Within ML-r2SCAN, crystalline Ru₃Re/Al₂O₃, with 2 interfacial O atoms per nm² (remark: a learned potential made the glass) is found to have a work of separation with slabs frozen at the interface geometry of 1.47 J/m2. Within ML-r2SCAN, Ru₃Os/HfSiO₄ (remark: a learned potential made the glass; this method failed a lab check) is found to have a Φm,eff of 4.63 eV. ferroelectric orthorhombic HfO₂(210) with a hexagonal CrSb(101̄1) overlayer was studied in ML-r2SCAN+rVV10 with HSE06 band edges (remark: this method failed a lab check), where its n-type Schottky barrier height equals 1.87 eV. cubic RuAl(100) on a trigonal BaMg₂Sb₂(0001) substrate was studied in ML-r2SCAN+rVV10 (remark: this method failed a lab check), where its work of separation equals 3.29 J/m2. Within ML-HSE06, the (110) surface of PAsSe3 in P21/c (from the bulk band edges) is found to have an ionization potential of 5.90 eV. IrSn on AlGaN2(000-1) was studied in ML-r2SCAN, where its areal energy density of the interface equals 2.05 J/m2. Within ML-r2SCAN with HSE06's shift, amorphous La oxynitride with 85% N (remark: a learned potential made the glass; this method failed a lab check) is found to have a predicted Tauc optical gap of 2.47 eV. Within ML-HSE06, the Al(NH₃)Cl₃ (001) surface in P1̄ (from the bulk band edges) is found to have an ionization potential of 8.22 eV.